Neural-network predictions (not simulated directly):

When IrNiO6Sr2 (I4/m, No. 87) is calculated with ML-r²SCAN and HSE06, the summed IR intensity ΣI_IR is 9819 km/mol.
When Br3Rb (P21/c, No. 14) is calculated with ML-r²SCAN and HSE06, the summed IR intensity ΣI_IR is 287 km/mol.
When F6KNaPb (P-1, No. 2) is calculated with ML-r²SCAN, the summed IR intensity ΣI_IR is 1429 km/mol.
We ran ML-r²SCAN on BaMg(TeO3)2 (R-3) and found that its summed IR intensity ΣI_IR is 5563 km/mol.
When BIn7S17Sm (Pnnm, No. 58) is calculated with ML-r²SCAN, the summed IR intensity ΣI_IR is 7272 km/mol.
We ran ML-r²SCAN on Al2Ba3O25TaWZr7 (P1, No. 1) and found that its summed IR intensity ΣI_IR is 34162 km/mol.
We ran ML-r²SCAN+rVV10 and r²SCAN on BaCuO3Y (Cmcm, No. 63) and found that its summed IR intensity ΣI_IR is 3540 km/mol.
We ran ML-r²SCAN+U and HSE06 on MnSnF6 (R-3) and found that its summed IR intensity ΣI_IR is 1870 km/mol.
When Ba2FO3V (Pmmn, No. 59) is calculated with ML-r²SCAN and HSE06, the summed IR intensity ΣI_IR is 4808 km/mol.
When AgS7SnTb3 (P63, No. 173) is calculated with ML-r²SCAN, the summed IR intensity ΣI_IR is 4838 km/mol.
We ran ML-r²SCAN+U and HSE06 on Mo4O21Sr6Ta3Zn (C2/c, No. 15) and found that its summed IR intensity ΣI_IR is 33799 km/mol.
When Ge2MoO6 (C2/c) is calculated with ML-r²SCAN+U and HSE06, the summed IR intensity ΣI_IR is 7999 km/mol.
When CdClHO (Pbam, No. 55) is calculated with ML-r²SCAN, the summed IR intensity ΣI_IR is 1425 km/mol.
We ran ML-r²SCAN+rVV10 and r²SCAN on Be2Tl4ZnGeSe7 (Cc) and found that its summed IR intensity ΣI_IR is 3873 km/mol.
When La2PdSe3 (Pnma) is calculated with ML-r²SCAN+rVV10 and r²SCAN, the summed IR intensity ΣI_IR is 1703 km/mol.
When Ba3ZnW2O9 (C2) is calculated with ML-r²SCAN+U and HSE06, the summed IR intensity ΣI_IR is 16262 km/mol.
We ran ML-r²SCAN on CuNiO9Tm4 (C2/m, No. 12) and found that its summed IR intensity ΣI_IR is 11226 km/mol.
We ran ML-r²SCAN+rVV10 and r²SCAN on O2Tl2 (Imm2, No. 44) and found that its summed IR intensity ΣI_IR is 1469 km/mol.
We ran ML-r²SCAN on GeNa2Rb2S4 (Fddd, No. 70) and found that its summed IR intensity ΣI_IR is 1696 km/mol.
We ran ML-r²SCAN on NY (P42/mnm, No. 136) and found that its summed IR intensity ΣI_IR is 3139 km/mol.
When CuEuSe3Tm (Cmcm, No. 63) is calculated with ML-PBEsol+U, the summed IR intensity ΣI_IR is 1122 km/mol.
We ran ML-r²SCAN+U and HSE06 on AlH6O12P3 (R-3c, No. 167) and found that its summed IR intensity ΣI_IR is 20029 km/mol.
We ran ML-r²SCAN+U and HSE06 on CrO4Sn (Pnma, No. 62) and found that its summed IR intensity ΣI_IR is 5970 km/mol.
When BF12NaRb3Ta (P63/mmc, No. 194) is calculated with ML-r²SCAN, the summed IR intensity ΣI_IR is 4240 km/mol.